Machine-learning estimates, not calculations

When Si on O's site next to interstitial Fe in ferroelectric orthorhombic HfO2 is calculated with ML-HSE06, the binding energy (positive if they attract) (Si_O(-2) + Fe_i(0) → Si_O–Fe_i(-2)) is 0.79 eV.